Formula; Functional; Remark; Static dielectric constant ε0
amorphous Al56Zr38Hf6 oxide; ML-r²SCAN; a learned potential made the glass; 15
ZrWOx glass (Zr:W = 89:11); ML-r²SCAN; a learned potential made the glass; 22
amorphous 68.4ZrO2·28SiO2·3.6Y2O3; ML-r²SCAN; a learned potential made the glass; 17
amorphous Zr45Pb30Al25 oxide; ML-r²SCAN; a learned potential made the glass; 19
amorphous (La2O3)0.779(Sc2O3)0.144(ZnO)0.077; ML-r²SCAN; a learned potential made the glass; 26
amorphous Hf71Sr29 oxide; ML-r²SCAN; a learned potential made the glass; 16
amorphous Ni72Ga28 oxide; ML-r²SCAN; a learned potential made the glass; 12
amorphous 63.7TeO2·26.4HfO2·9.9Al2O3; ML-r²SCAN; a learned potential made the glass; 15
amorphous 44.7SnO2·16.1In2O3·31.1HfO2·8.1Ga2O3; ML-r²SCAN; a learned potential made the glass; 16
amorphous Si60Zr22Mg18 oxynitride with 49% N; ML-r²SCAN; a learned potential made the glass; 12
amorphous In58Sn29Ge13 oxide; ML-r²SCAN; a learned potential made the glass; 15
amorphous Hf0.6Al0.4O0.554N0.831; ML-r²SCAN; a learned potential made the glass; 19
amorphous La92Si8 oxide; ML-r²SCAN; a learned potential made the glass; 25
amorphous 33.3P2O5·36WO3·30.7SiO2; ML-r²SCAN; a learned potential made the glass; 6.4
amorphous Ti0.78Ba0.22O0.31N0.98; ML-r²SCAN; a learned potential made the glass; 26
amorphous Al76Zr14Bi6Hf4 oxide; ML-r²SCAN; a learned potential made the glass; 12